Estimated by a model fitted to DFT

1. wurtzite GaN, defect pair of a S-on-N substitution and an interstitial vanadium atom: ML-estimated HSE06 (remark: shallow levels aren't counted) transition level above valence band (+4/+3) 0.81 eV
2. monoclinic HfO2 in P21/c, K on Hf's site next to Mo on Hf's site: ML-predicted HSE06 (remark: shallow levels aren't counted) transition level above valence band (-3/-4) 5.33 eV
3. baddeleyite (ZrO₂), defect pair of an interstitial F atom and an interstitial Mn atom (Fᵢ–Mnᵢ): surrogate HSE06 (remark: shallow levels aren't counted) transition level above valence band (-1/-2) 4.73 eV
4. α-Al₂O₃ in R3̄c, rhombohedral, defect pair of the Al self-interstitial and an interstitial Li atom (Alᵢ–Liᵢ): ML-estimated HSE06 (remark: shallow levels aren't counted) transition level above valence band (+2/0) 6.92 eV
5. 4H-SiC in P63mc, Re on Si's site next to interstitial K: surrogate HSE06 (remark: shallow levels aren't counted) transition level above valence band (+1/0) 2.07 eV
6. 2H-AlN, defect pair of a Mn-on-Al substitution and an Y-on-Al substitution (MnAl–YAl): ML-predicted HSE06 (remark: shallow levels aren't counted) transition level above valence band (+1/0) 1.33 eV
7. InGaZnO₄ in P2/m, monoclinic, defect pair of an As-on-In substitution and a Mg-on-Zn substitution (AsIn–MgZn), an ordered alloy: ML-HSE06 (remark: shallow levels aren't counted) transition level above valence band (+2/0) 2.48 eV